Surrogate-model predictions

We ran ML-r2SCAN on Te_O bound to a nearest-neighbour O vacancy [+2] in Y3Al5O12 (garnet) and found that its migration barrier is 2.53 eV. When P atom at an interstitial site with charge 0 in bulk 2H-WSe2 is calculated with ML-estimated r2SCAN, the hopping barrier for long-range diffusion is 1.07 eV. When Zr(i), q = 0 in zinc-blende CdTe is calculated with ML-r2SCAN, the migration barrier is 0.92 eV. We ran estimated r2SCAN on the Ru interstitial with charge +1 in C (space group Fd-3m) (diamond-cubic) and found that its migration barrier is 3.27 eV. When Re_i, q = +3 in rutile SnO2 is calculated with ML-estimated r2SCAN, the migration barrier is 1.92 eV. We ran ML-estimated r2SCAN on the Re interstitial, q = +2 in LaAlO3 (space group R-3c) (rhombohedral) and found that its energy barrier for diffusion (excluding formation) is 2.71 eV. We ran ML-r2SCAN meta-GGA on vanadium migration by the interstitial mechanism in ZrO2 (space group P21/c) (monoclinic, charge +3) and found that its migration barrier is 2.31 eV. When Re_int^+1 in Si (space group Fd-3m) (diamond-cubic) is calculated with estimated HSE06, the migration barrier is 1.7 eV. We ran ML-estimated r2SCAN on vacancy-mediated K diffusion in TiN (space group Fm-3m) (rock-salt, on N's site, paired with a vacancy of N) and found that its diffusion barrier is 3.37 eV. We ran estimated HSE06 on W hopping via vacancies in Al2O3 (space group R-3c) (corundum, on Al's site, paired with a vacancy of Al, charge 0) and found that its hopping barrier for long-range diffusion is 2.97 eV. When mobile interstitial Cu in charge state +1 in orthorhombic YF3 is calculated with ML-estimated r2SCAN, the hopping barrier for long-range diffusion is 1.15 eV. When interstitially diffusing Lu with charge +3 in MgO (space group Fm-3m) (rock-salt) is calculated with ML-HSE06, the migration barrier is 3.52 eV. We ran estimated HSE06 on Sb(i) carrying total charge 0 in HfSiO4 (space group I41/amd) (zircon-type) and found that its migration barrier is 0.42 eV. We ran estimated HSE06 on Cu migration by the interstitial mechanism in Ge (space group Fd-3m) (diamond-cubic, charge +2) and found that its migration barrier is 0.21 eV. We ran surrogate r2SCAN on Co_C bound to a nearest-neighbour C vacancy, q = +1 in 3C-SiC and found that its long-range migration barrier is 5.56 eV. When interstitial Mo, q = +2 in TiO2 (space group P42/mnm) (rutile) is calculated with ML-estimated r2SCAN, the diffusion barrier is 1.71 eV. When Cu_int [+2] in SnO (space group P4/nmm) (tetragonal) is calculated with ML-estimated r2SCAN, the hopping barrier for long-range diffusion is 0.68 eV. We ran surrogate r2SCAN on migration of interstitial Pd in GaSb (space group F-43m) (zinc-blende, charge 0) and found that its migration barrier is 0.37 eV. We ran ML-estimated r2SCAN on W migration by the interstitial mechanism in GaP (space group F-43m) (zinc-blende, charge +6) and found that its long-range migration barrier is 2.77 eV. When the +1 state of interstitial Ru atoms in wurtzite GaN is calculated with surrogate r2SCAN, the migration barrier is 1.22 eV. When diffusing Sb interstitials [+1] in LiTaO3 (space group R3c) (rhombohedral) is calculated with ML-estimated r2SCAN, the rate-limiting migration barrier is 1.17 eV. We ran ML-estimated HSE06 on S migration by the interstitial mechanism in Y2O3 (space group Ia-3) (bixbyite, charge 0) and found that its migration barrier is 1.27 eV. We ran ML-predicted HSE06 on interstitially diffusing W, q = +1 in AlAs (zinc-blende) and found that its migration energy is 1.53 eV. When interstitial K with charge +1 in BN (zinc-blende) is calculated with ML-estimated r2SCAN, the migration barrier is 1.86 eV.